Machine-learning estimates, not calculations

crystal  symmetry  case  functional  remark  result
ZrO2  P21/c  calcium hopping via vacancies, monoclinic, on Zr's site, paired with a vacancy of Zr, charge -6  ML-HSE06  -  kinetic barrier to long-range diffusion 2.48 eV
beta-SiC  -  interstitial Be with the Au_Si substitutional defect as its nearest neighbour  estimated HSE06  -  binding energy for Au_Si(-2) + Be_i(+2) → Au_Si–Be_i(0) 3.33 eV
rutile SnO2  -  Be_Sn-Fe_Sn complex  ML-predicted HSE06  -  binding energy when E_F lies at the conduction band's bottom 0.2 eV
HfO2  Pca21  1NN complex of the O interstitial with B at a site normally held by Hf  ML-HSE06  shallow levels aren't counted  location of ε(0/-1) above the valence band edge 1.59 eV
wurtzite AlN  -  Ta interstitial [+3]  ML-estimated r2SCAN  -  migration barrier 1.71 eV
zinc-blende GaAs  -  interstitially diffusing Co carrying total charge 0  ML-estimated r2SCAN  -  energy barrier for diffusion (excluding formation) 0.34 eV
alpha-GaN  -  O_N-Fe_i pair  surrogate HSE06  -  binding energy when E_F lies at the valence band's top -1.52 eV
α-Al2O3  R-3c  complex of substitutional Zr on the Al site and Nb substituting for Al at nearest-neighbour separation  ML-predicted HSE06  -  E_B (neutral) 1.24 eV
Hf0.5Zr0.5O2 in hafnia's polar orthorhombic form, with Hf and Zr in alternate (001) planes  -  substitutional Ta on the Hf sublattice next to Ta in place of one Hf atom  estimated HSE06  -  stabilization energy of the pair in Ta_Hf(-1) + Ta_Hf(0) → Ta_Hf–Ta_Hf(-1) 0.28 eV
diamond cubic Si  Fd-3m  Ag on Si's site next to Sb on Si's site  surrogate HSE06  -  binding energy for all-neutral constituents 1.12 eV
tetragonal GeO2  -  Li on Ge's site next to interstitial F  ML-HSE06  -  fixed-charge binding energy for Li_Ge(+1) + F_i(0) → Li_Ge–F_i(+1) 1.87 eV
cubic diamond (C)  -  N on C's site next to interstitial N  ML-predicted HSE06  shallow levels aren't counted  ε(0/-1) above the valence band maximum 4.9 eV
InGaZnO4  P2/m  nearest-neighbour pair of a single Nb atom replacing In and one Cd atom in place of a host In atom, an ordered alloy  ML-HSE06  -  binding energy of the neutral pair 3.23 eV
In2O3  Ia-3  Se_O with a neighbouring V_O, q = 0, bixbyite  ML-estimated r2SCAN  -  long-range migration barrier 2.87 eV
hafnon, HfSiO4  -  Al on Si's site next to Cu on Si's site  surrogate HSE06  shallow levels aren't counted  ε(-1/-2) referenced to the valence band edge 1.83 eV
2H-WSe2  P63/mmc  nearest-neighbour configuration of the Re_W substitutional defect and Ga substituting for W  surrogate HSE06  -  binding energy (positive if they attract) (between neutral defects) 1.37 eV
hexagonal La2O3  -  Al_La-K_i complex  ML-estimated HSE06  shallow levels aren't counted  location of ε(+1/0) above the valence band edge 4.8 eV
alpha-quartz silica  P3₂21  complex formed by Si-site Ge and a vanadium interstitial defect  ML-estimated hybrid DFT (HSE06)  -  Eb (positive if bound) for (Ge_{Si}–vanadiumᵢ)⁺² from Ge_{Si}⁰ + vanadiumᵢ⁺² 0.09 eV
β-Ga2O3  C2/m  single S atom replacing O paired with an extra Cl atom between lattice sites at nearest-neighbour distance  ML-HSE06  shallow levels aren't counted  +3/+1 ionization level above the VBM 1.41 eV